LuPO4 (I41/amd); ML-HSE06, on the structure from r2SCAN; HSE06 electronic dielectric constant 3.03
O13 Sn2 Ta2 Ti1 Zn2 (#115); ML-r2SCANh; optical permittivity ε_opt 4.50
K5 Rb1 Te3 (#15); ML-r²SCAN; optical permittivity ε_opt 3.38
F3 O4 P1 Sn3 (#146); ML-HSE06; optical permittivity ε_opt 3.23
O9 Rb4 Re2 (#2); ML-r2SCAN0; optical permittivity ε_opt 2.48
Ba1 Se3 Te1 (#62); ML-HSE06; optical permittivity ε_opt 7.50
BaAl2O4 (barium aluminate) (#36); ML-r²SCAN; optical permittivity ε_opt 2.90
Ho(TeO3)I (Pnma); ML-HSE06; optical permittivity ε_opt 3.79
Ba1 Bi2 O9 Te1 Y2 (#64); ML-HSE06, on the structure from r2SCAN+rVV10; HSE06 electronic dielectric constant 4.77
NaSr3SiS3 (I-43m); ML-r²SCAN; ion-clamped dielectric constant (r²SCAN) 4.91
Fe4 Na6 O24 Sr1 Ta6 Zn1 (#148); ML-HSE06, on the structure from r2SCAN+U; optical permittivity ε_opt 3.97
C3 Ga3 Lu1 (#194); ML-HSE06; optical permittivity ε_opt 9.5
O4 Sr1 Ta2 (#59); ML-HSE06, on the structure from r2SCAN+U; optical permittivity ε_opt 6.55
O5 Se1 Ti2 (#39); ML-HSE06, on the structure from r2SCAN+rVV10; HSE06 electronic dielectric constant 4.77
Ca3 La4 O9 (#25); ML-HSE06; optical permittivity ε_opt 3.82
Cu3 Ga2 O14 Sc4 Tl3 (#1); ML-HSE06; optical permittivity ε_opt 4.66
Gd1 K2 Nb5 O15 (#123); ML-HSE06; optical permittivity ε_opt 4.87
Co1 K1 O9 P3 (#188); ML-PBEsol+U; optical permittivity ε_opt 2.59
Cu1 O3 Ra2 S3 Te1 (#2); ML-r2SCAN and HSE06; optical permittivity ε_opt 4.78
Cr2 Mo2 O9 (#12); ML-r²SCAN; optical permittivity ε_opt 4.46
O6 Sc1 Sr2 V1 (#225); ML-HSE06; optical permittivity ε_opt 5.15
Ba2Ca7F18 (P-62m); ML-HSE06; optical permittivity ε_opt 2.21
C11H14Cl3NO3 (#4); ML-r²SCAN; ion-clamped dielectric constant (r²SCAN) 2.59
TiF4 (P21); ML-HSE06; optical permittivity ε_opt 2.36